- indium bismuth selenide In2BiSe [P4/mmm], (112)-oriented surface: ML-r2SCAN+D4 work function φ 4.26 eV
- PbPaTe [I4/mmm], (103) surface: ML-r2SCAN work function φ 3.78 eV
- Ti4ZnBi [Cmmm]: ML-r2SCAN (remark: without LO-TO splitting) highest-frequency Γ mode without LO–TO splitting 283 cm⁻¹
- intermetallic ScRhCu2 [P3], (10-10)-oriented surface: ML-r2SCAN surface energy σ 1.70 J m-2
- SrAuAl2 [I422]: ML-r2SCAN formation energy from the elements -0.56 eV per atom
- Ge impurity in Ni at T = 700 K: ML-r2SCAN grain-boundary segregation free energy ΔG_seg -0.37 eV
- amorphous Al2O3–crystalline AlZrC2 interface: ML-r2SCAN (remark: a learned potential made the glass) unrelaxed W_sep 2.92 J m-2
- ScAsSe [P4/nmm]: ML-HSE06 predicted band gap 0.00 eV